ML estimates for possibly hypothetical materials.

ThRaP2 (R-3m)
functional: ML-r2SCAN+rVV10 shifted to the HSE06 gap
direct-transition absorption onset at α = 10 × 10⁴ cm⁻¹: 1.43 eV

C6S2F4 (P21/c)
functional: ML-r2SCAN+rVV10 shifted to the HSE06 gap
direct-transition absorption onset at α = 10 × 10⁴ cm⁻¹: 3.55 eV

CdLiFrS2 (Cmme)
functional: ML-r2SCAN+rVV10 shifted to the HSE06 gap
direct-transition absorption onset at α = 10 × 10⁴ cm⁻¹: 4.27 eV

Fr2P3 (Fmmm)
functional: ML-r2SCAN+rVV10 shifted to the HSE06 gap
direct-transition absorption onset at α = 10 × 10⁴ cm⁻¹: 2.11 eV

In2Zn3(SeO3)2(SeO4)2 (C2/c)
functional: ML-r2SCAN shifted to the HSE06 gap
direct-transition absorption onset at α = 10 × 10⁴ cm⁻¹: 5.46 eV

W14H10CdN6S2 (P-1)
functional: ML-r2SCAN+rVV10 shifted to the HSE06 gap
direct-transition absorption onset at α = 10 × 10⁴ cm⁻¹: 1.85 eV

LaAgCaF6 (P42nm)
functional: ML-r2SCAN shifted to the HSE06 gap+SOC
direct-transition absorption onset at α = 10 × 10⁴ cm⁻¹: 7.54 eV

tricalcium arsenate (Ca3(AsO4)2) (R-3c)
functional: ML-r2SCAN+rVV10 shifted to the HSE06 gap
direct-transition absorption onset at α = 10 × 10⁴ cm⁻¹: 6.93 eV

TiMgLu2O6 (P21/c)
functional: ML-r2SCAN+U shifted to the HSE06 gap
direct-transition absorption onset at α = 10 × 10⁴ cm⁻¹: 5.26 eV

CuGa2S3I (Cm)
functional: ML-r2SCAN+rVV10 shifted to the HSE06 gap
direct-transition absorption onset at α = 10 × 10⁴ cm⁻¹: 3.49 eV

Na2PoSb3AuSe4 (Pca21)
functional: ML-r2SCAN+rVV10 shifted to the HSE06 gap
direct-transition absorption onset at α = 10 × 10⁴ cm⁻¹: 1.66 eV

AlAuAg2F6 (C2/m)
functional: ML-r2SCAN shifted to the HSE06 gap
direct-transition absorption onset at α = 10 × 10⁴ cm⁻¹: 3.61 eV

HCeGeS4 (P21)
functional: ML-r2SCAN+rVV10 shifted to the HSE06 gap
direct-transition absorption onset at α = 10 × 10⁴ cm⁻¹: 4.60 eV

PaRa2N3 (Cmme)
functional: ML-r2SCAN shifted to the HSE06 gap
direct-transition absorption onset at α = 10 × 10⁴ cm⁻¹: 2.70 eV

TiTa3P6O24 (R3)
functional: ML-r2SCAN shifted to the HSE06 gap
direct-transition absorption onset at α = 10 × 10⁴ cm⁻¹: 2.58 eV

ZnK2SiTe4 (P21/c)
functional: ML-r2SCAN+rVV10 shifted to the HSE06 gap
direct-transition absorption onset at α = 10 × 10⁴ cm⁻¹: 2.95 eV